Pd5Mg6Al [Immm, orthorhombic]; ML-DFT-r2SCAN; energy of formation including the spin-orbit interaction -0.65 eV/atom
Sc4Bi9Sb3Te24 [P-1, triclinic]; ML-r²SCAN+rVV10; energy of formation including the spin-orbit interaction -0.46 eV/atom
Eu4Cr3Ga2SbIr2O20 [P21/m, monoclinic]; ML-r²SCAN+U; energy of formation including the spin-orbit interaction -2.34 eV/atom
ZrCu4Sn2Ge4 [I-42m, tetragonal]; ML-DFT-r2SCAN; energy of formation including the spin-orbit interaction -0.03 eV/atom
Cu2HgSiS2Se2 [Fmm2, orthorhombic]; ML-r²SCAN+rVV10; energy of formation including the spin-orbit interaction -0.43 eV/atom
K2NiCl5 [I4mm, tetragonal]; ML-r²SCAN+U+rVV10; energy of formation including the spin-orbit interaction -1.50 eV/atom
Ni2HfIrO6 [R-3m, rhombohedral]; ML-DFT-r2SCAN; energy of formation including the spin-orbit interaction -1.70 eV/atom
ScCuAgGa [F-43m]; ML-DFT-r2SCAN; energy of formation including the spin-orbit interaction -0.32 eV/atom
YInTe2 [Cmmm, orthorhombic]; ML-r²SCAN+rVV10; energy of formation including the spin-orbit interaction -1.10 eV/atom
Ac2MgGeO6 [P21/c]; ML-DFT-r2SCAN; energy of formation including the spin-orbit interaction -3.09 eV/atom
BaAgTaTe4 [P21/m, monoclinic]; ML-r²SCAN+rVV10; energy of formation including the spin-orbit interaction -0.75 eV/atom
HfTa5Ru6 [Cmmm, orthorhombic]; ML-DFT-r2SCAN; energy of formation including the spin-orbit interaction -0.43 eV/atom